{"formula": "amorphous (Al2O3)0.477(ZnO)0.462(Li2O)0.062", "xc": "ML-r²SCAN+rVV10", "remark": "a learned potential made the glass", "⟨CN_cation⟩": 4.28}